Estimates from a network trained on simulations for real and hypothetical materials.

1. CdCo2Te4 (I-42m), (102) surface: an ML model of the study of adsorption in HSE06+D4 (starting from r2SCAN+rVV10's structures) C* adsorption energy ΔE_ads (hybrid DFT, HSE06+D4) 4.15 eV